Machine-learning estimates, not calculations

compound; functional; remark; interfacial work of separation [J m⁻²]
Hf (0001)/MnIr (110) stack; ML-estimated r2SCAN+rVV10; -; 4.91
NiAl (110)/Ta2B (001) stack; ML-estimated r2SCAN+rVV10; -; 3.95
TbZn (110)/LuIr2 (100) stack; ML-estimated r2SCAN+rVV10; -; 3.61
Sr2NBr (10-14)/PbClF (001) stack; ML-estimated r2SCAN+rVV10; -; 0.62
rhombohedral GeTe (11-20)/cubic SrZrO3 (100) stack; ML-estimated r2SCAN+rVV10; -; 0.65
YSi (001)/NaBr (100) stack; ML-estimated r2SCAN+rVV10; this method failed a lab check: work of separation; 0.45
Pnma Na2S5(011) on I4/mmm Sr2TiO4(001); ML-estimated r2SCAN+rVV10; -; 0.38
ThGe (100)/Bi2GeTe4 (0001) stack; ML-estimated r2SCAN+rVV10; this method failed a lab check: work of separation; 0.81
CuAl2 (110)/Pd2Si (10-10) stack; ML-estimated r2SCAN+rVV10; -; 2.93
Sr2Ru3O10 (10-1)/BaSiO3 (001) stack; ML-estimated r2SCAN+rVV10; this method failed a lab check: work of separation; 0.84
Ni (100)/B6As (10-11) stack; ML-estimated r2SCAN+rVV10; this method failed a lab check: work of separation; 3.43
YAg (110)/SrTl (110) stack; ML-estimated r2SCAN+rVV10; -; 1.53